Estimated by a model fitted to DFT

| crystal | case | theory | result |
|---|---|---|---|
| θ-Al2O3 | Al-site Cd with an adjacent Al vacancy carrying total charge -4 | surrogate r2SCAN | rate-limiting migration barrier 2.39 eV |
| 4H-SiC | Be_Si substitution next to La at a C site | ML-predicted HSE06 | fixed-charge binding energy for Be_Si(-1) + La_C(+3) → Be_Si–La_C(+2) 3.94 eV |